Estimated by a model fitted to DFT

{"formula": "Fd-3m ZnCr2O4(100) on P-4m2 AlInP2(100) [zincblende (110)]", "xc": "surrogate r2SCAN+rVV10", "W_sep [J/m^2]": 2.09}